Cd0.5Mg0.5S0.9375Te0.0625/Al0.1875Ga0.8125As0.3125Sb0.6875 on InP(001) by ML-HSE06 + SOC (remark: this method failed a lab check) -> valence band offset (Cd0.5Mg0.5S0.9375Te0.0625 relative to Al0.1875Ga0.8125As0.3125Sb0.6875) -1.93 eV
In0.1875Al0.8125N/ZnO on GaN(10−10) by ML-HSE06 + SOC (remark: this method failed a lab check) -> valence band offset (In0.1875Al0.8125N relative to ZnO) -0.39 eV
ZnCdSe (Zn content 87.5%)/AlAsP (P content 12.5%) heterojunction (substrate: GaAs(001)) by ML-HSE06 + SOC (remark: this method failed a lab check) -> valence band offset (Zn0.875Cd0.125Se relative to AlAs0.875P0.125) -0.35 eV
In0.4375Al0.5625As0.375Sb0.625/InAlAs (In content 12.5%) heterojunction (substrate: AlP0.125Sb0.875(110)) by ML-HSE06 + SOC (remark: this method failed a lab check) -> valence band offset (In0.4375Al0.5625As0.375Sb0.625 relative to In0.125Al0.875As) 0.49 eV
In0.3125Al0.3125Ga0.375N/AlGaN (Al content 81.25%) heterojunction (substrate: GaN(0001)) by ML-HSE06 + SOC (remark: this method failed a lab check) -> valence band offset (In0.3125Al0.3125Ga0.375N relative to Al0.8125Ga0.1875N) 0.60 eV
InAs0.4375P0.5625/Al0.8125Ga0.1875P on GaAs(001) by ML-HSE06 + SOC (remark: this method failed a lab check) -> valence band offset (InAs0.4375P0.5625 relative to Al0.8125Ga0.1875P) 0.78 eV
In0.0625Al0.1875Ga0.75Sb/InAlAs (In content 6.25%) heterojunction (substrate: GaSb(110)) by ML-HSE06 + SOC (remark: this method failed a lab check) -> valence band offset (In0.0625Al0.1875Ga0.75Sb relative to In0.0625Al0.9375As) 0.81 eV
Cd0.375Mg0.625S0.25Se0.75/Al0.9375Ga0.0625As0.0625Sb0.9375 heterojunction (substrate: GaAs(001)) by ML-HSE06 + SOC (remark: this method failed a lab check) -> valence band offset (Cd0.375Mg0.625S0.25Se0.75 relative to Al0.9375Ga0.0625As0.0625Sb0.9375) -2.15 eV
GaAsP (P content 62.5%)/AlGaAs (Al content 93.75%) heterojunction (substrate: GaAs0.8125Sb0.1875(001)) by ML-HSE06 + SOC (remark: this method failed a lab check) -> valence band offset (GaAs0.375P0.625 relative to Al0.9375Ga0.0625As) 0.42 eV
In0.1875Al0.8125As0.6875P0.3125/Cd0.25Mg0.75S0.9375Te0.0625 on GaAs(001) by ML-HSE06 + SOC (remark: this method failed a lab check) -> valence band offset (In0.1875Al0.8125As0.6875P0.3125 relative to Cd0.25Mg0.75S0.9375Te0.0625) 1.19 eV
GaAs0.75P0.25/In0.1875Ga0.8125As0.1875P0.8125 on Si(001) by ML-HSE06 + SOC (remark: this method failed a lab check) -> valence band offset (GaAs0.75P0.25 relative to In0.1875Ga0.8125As0.1875P0.8125) 0.29 eV
InAlAs (In content 43.75%)/InAlAs (In content 31.25%) heterojunction (substrate: InP(001)) by ML-HSE06 + SOC (remark: this method failed a lab check) -> valence band offset (In0.4375Al0.5625As relative to In0.3125Al0.6875As) 0.00 eV
GeSn (Sn content 12.5%)/SiGe (Ge content 28.125%) heterojunction (substrate: Si0.6875Ge0.3125(001)) by ML-HSE06 + SOC (remark: this method failed a lab check) -> valence band offset (Ge0.875Sn0.125 relative to Si0.71875Ge0.28125) 1.00 eV
Hg0.25Zn0.5625Cd0.1875S0.5625Se0.25Te0.1875/In0.5625Al0.1875Ga0.25P heterojunction (substrate: InP(001)) by ML-HSE06 + SOC (remark: this method failed a lab check) -> valence band offset (Hg0.25Zn0.5625Cd0.1875S0.5625Se0.25Te0.1875 relative to In0.5625Al0.1875Ga0.25P) -0.15 eV
Al0.1875Ga0.8125N/ZnO on ZnO(10−10) by ML-HSE06 + SOC (remark: this method failed a lab check) -> valence band offset (Al0.1875Ga0.8125N relative to ZnO) -0.10 eV
In0.5Al0.5As0.8125Sb0.1875/InAlP (In content 87.5%) heterojunction (substrate: GaAs(001)) by ML-HSE06 + SOC (remark: this method failed a lab check) -> valence band offset (In0.5Al0.5As0.8125Sb0.1875 relative to In0.875Al0.125P) 0.66 eV